Surrogate-model predictions for real and hypothetical materials

* Ag3 Ga1 O12 Rb1 Ta3 (P21/m), neutral Vac_O center, O-rich: ML-r2SCAN meta-GGA defect formation energy 0.26 eV
* N2 Ti3 Zn1 (P63/mmc), neutral Vac_N center, N-rich: ML-r2SCAN meta-GGA defect formation energy 4.21 eV
* Cr2 Ni6 O14 Zn1 (P-4m2), neutral Vac_O center, O-rich: ML-r2SCAN meta-GGA defect formation energy 1.40 eV
* In4 Li1 Pd3 (Im-3m), neutral Vac_Li center, Li-rich: ML-r2SCAN meta-GGA defect formation energy 0.71 eV
* Cu1 Ir1 Sn1 (Imm2), neutral Vac_Cu center, Cu-rich: ML-r2SCAN meta-GGA defect formation energy 0.35 eV
* I2 Se1 Sr2 (R-3m), neutral Vac_Se center, Se-rich: ML-r2SCAN+rVV10 defect formation energy 5.08 eV
* C10H14Cl4SnGe4 (C2/c), neutral H vacancy, H-rich: ML-r2SCAN+rVV10 defect formation energy 1.62 eV
* HgZnSeS (R3m), neutral S vacancy, S-rich: ML-r2SCAN meta-GGA defect formation energy 1.72 eV
* Cu2 Ga2 Se3 Te1 (C2), neutral Vac_Te center, Te-rich: ML-r2SCAN+rVV10 defect formation energy 2.48 eV
* YBi2SbO6 (P2/c), neutral O vacancy, O-rich: ML-r2SCAN+U defect formation energy 3.53 eV
* RhPt4Au3 (P4/mmm), neutral Rh vacancy, Rh-rich: ML-r2SCAN meta-GGA defect formation energy 0.61 eV
* N4 Si1 W1 Zn1 (P4122), neutral Vac_N center, N-rich: ML-r2SCAN meta-GGA defect formation energy 1.72 eV
* C2H5KN3O4RuS (P-1), neutral Vac_Ru center, Ru-rich: ML-r2SCAN+rVV10 defect formation energy 2.82 eV
* Bi3 Co1 Ga1 Ti8 (I-4m2), neutral Vac_Ga center, Ga-rich: ML-r2SCAN+rVV10 defect formation energy 3.21 eV
* Ce1 Cu2 Pu1 Se6 Si4 Te4 (Cm), neutral Vac_Cu center, Cu-rich: ML-r2SCAN+rVV10 defect formation energy 0.42 eV
* Ni3 Sn1 (Pm-3m), neutral Vac_Sn center, Sn-rich: ML-r2SCAN meta-GGA defect formation energy 3.12 eV
* Se2 Sn1 (Ibam), neutral Vac_Se center, Se-rich: ML-r2SCAN+rVV10 defect formation energy 1.18 eV
* Tl3AsS4 fangite, neutral Vac_S center, S-rich: ML-r2SCAN meta-GGA defect formation energy 0.77 eV
* CsHSeO4 (P21/c), neutral Se vacancy, Se-rich: ML-r2SCAN meta-GGA defect formation energy 4.87 eV
* As2 Ge6 P6 Se3 (P31m), neutral Vac_As center, As-rich: ML-r2SCAN+rVV10 defect formation energy 1.69 eV
* Al3 Ga12 Ir5 Sc4 Ta3 (I4mm), neutral Vac_Al center, Al-rich: ML-r2SCAN meta-GGA defect formation energy 1.77 eV
* Ba1 Os2 P2 (I4/mmm), neutral Vac_Ba center, Ba-rich: ML-DFT (PBEsol) defect formation energy 3.58 eV
* Al2 Ga2 Mn3 O12 Y1 (Im-3), neutral Vac_Ga center, Ga-rich: ML-r2SCAN+U defect formation energy 7.73 eV
* As3 Hf2 Li1 O12 (R-3c), neutral Vac_Hf center, Hf-rich: ML-r2SCAN meta-GGA defect formation energy 16.49 eV